Surrogate-model predictions

1. Ti3AlN(100) grown on ZrPtGe(101): ML-predicted r2SCAN+rVV10 work of separation 3.36 J/m²
2. Cmcm ScGe(001) on P-421m BaS3(100): ML-predicted r2SCAN+rVV10 (remark: this method failed a lab check: work of separation) work of separation 1.67 J/m²
3. La(001) on CaMoO4(001): ML-predicted r2SCAN+rVV10 (remark: this method failed a lab check: a work of adhesion's change between two substrates) work of separation 1.59 J/m²
4. LaBO3(101) grown on GeAsSe(001): ML-predicted r2SCAN+rVV10 work of separation 0.36 J/m²
5. Co2MnAl(110) grown on ZnAl2Te4(100): ML-predicted r2SCAN+rVV10 (remark: this method failed a lab check: work of separation) work of separation 1.15 J/m²
6. Fm-3m BaF2(110) on P4/nmm BaHBr(001): ML-predicted r2SCAN+rVV10 work of separation 0.27 J/m²
7. P-3m1 Ta2C(10-10) on Fm-3m NaBr(100): ML-predicted r2SCAN+rVV10 (remark: this method failed a lab check: work of separation) work of separation 0.92 J/m²
8. Sb(0001) on RhSi(110) (FeSi structure): ML-predicted r2SCAN+rVV10 (remark: this method has passed no lab check, and failed one on pairs that react) work of separation 0.93 J/m²